Learned estimates of DFT results for possibly hypothetical materials (not simulated directly):

formula  symmetry  system  theory  remark  result
PtO₂  P-3m1, no. 164  (0001) face  ML-RPBE  -  DFT (RPBE) adsorption energy for N* 3.2 eV
Cd3Te2S  Cc  neutral Cd vacancy, Cd-rich  ML-r²SCAN+rVV10  -  ΔE_f 2.9 eV
melt-quenched amorphous Se₀.₇₂Sb₀.₂Ag₀.₀₅Ge₀.₀₃  -  -  ML-r²SCAN+rVV10  a learned potential made the glass  density ρ 5.0 g/cc
Sr4As2Te  Fd-3m  (110) surface  ML-r²SCAN+rVV10  -  E_vac − E_VBM 3.5 eV
hexagonal silicon nitride (10-10)/tetragonal tungsten disilicide (001) junction, lattice match 2  -  -  ML-r²SCAN+rVV10  this method failed a lab check  W_sep 2.9 J m⁻²
Ba₂EuSbO₆  R-3, no. 148  (11-20) face, from the bulk band edges  ML-HSE06  -  E_vac − E_VBM 6.9 eV
LaHgTe₂  Pm, no. 6  (010) face  ML-r2SCAN  -  E_surf 0.4 J m⁻²
BaSn₂O₅  Cmcm, no. 63  (021) face  ML-r2SCAN  -  E_surf 0.9 J m⁻²
melt-quenched amorphous zinc germanium oxynitride (Zn₀.₉₁Ge₀.₀₉O₀.₃₈₅N₀.₄₇)  -  -  ML-r²SCAN with HSE06's shift  a learned potential made the glass; this method failed a lab check  estimated optical band gap E_g from the Tauc plot 1.9 eV
Cu2GeS3  Fdd2  -  ML-r2SCAN  -  m_h 0.8 m₀
melt-quenched amorphous Si₀.₅₈Sr₀.₃Al₀.₁₂O₁.₆₄  -  -  an ML model of a learned potential  -  density ρ 3.1 g/cc
SrZn₅P₄  P-3m1, no. 164  -  ML-r2SCAN  -  static dielectric constant ε_0 25